Surrogate-model predictions

When a MnGa(001) [P4/mmm]/CaSnO$_{3}$(10-14) [R-3] junction is calculated with ML-r²SCAN+rVV10 (remark: this method failed a lab check: work of separation), the work of separation per unit area is 2 J/m².

When a PtGe$_{2}$(010) [Pnnm]/RbTbS$_{2}$(0001) [R-3m] junction is calculated with ML-r²SCAN+rVV10 (remark: this method failed a lab check: work of separation), the work of separation per unit area is 0.3 J/m².

When a ZrTe$_{3}$(001) [P2$_{1}$/m]/Ti$_{8}$C$_{5}$(01-15) [R-3m] junction is calculated with ML-r²SCAN+rVV10, the work of separation per unit area is 1.8 J/m².

When a Ti$_{5}$Si$_{3}$(0001) [P6$_{3}$/mcm]/Er$_{2}$O$_{2}$Se(0001) [P-3m1] junction is calculated with ML-r²SCAN+rVV10 (remark: this method failed a lab check: work of separation), the work of separation per unit area is 2 J/m².

We ran ML-r²SCAN+rVV10 on a CaWO$_{4}$(001) [I4$_{1}$/a]/AgYTe$_{2}$(001) [P-42$_{1}$m] junction and found that its work of separation per unit area is 0.6 J/m².

We ran ML-r²SCAN+rVV10 on an YSi$_{2}$(103) [I4$_{1}$/amd]/PrHg(110) [Pm-3m] junction and found that its work of separation per unit area is 1.7 J/m².

We ran ML-r²SCAN+rVV10 on a TbTe(100) [Fm-3m]/Pb(100) [Fm-3m] junction and found that its work of separation per unit area is 0.7 J/m².

We ran ML-r²SCAN+rVV10 on a Ti$_{2}$AlC(0001) [P6$_{3}$/mmc]/CsPbCl$_{3}$(110) [Pm-3m] junction (remark: this method failed a lab check: work of separation) and found that its work of separation per unit area is 1.9 J/m².

We ran ML-r²SCAN+rVV10 on a Ta$_{3}$B$_{2}$(100) [P4/mbm]/Ca$_{2}$Ge(001) [Pnma] junction (remark: this method failed a lab check: work of separation) and found that its work of separation per unit area is 2.1 J/m².

When a CaHBr(001) [P4/nmm]/Li$_{2}$PdO$_{2}$(001) [Immm] junction is calculated with ML-r²SCAN+rVV10, the work of separation per unit area is 0.3 J/m².

When I41/amd Sn(100) on P63/mmc MoSe2(0001) is calculated with ML-r²SCAN+rVV10 (remark: this method failed a lab check: work of separation), the work of separation per unit area is 0.4 J/m².

We ran ML-r²SCAN+rVV10 on a ZnAl$_{2}$O$_{4}$(110) [Fd-3m]/Mg$_{2}$Sn(110) [Fm-3m] junction and found that its work of separation per unit area is 1.3 J/m².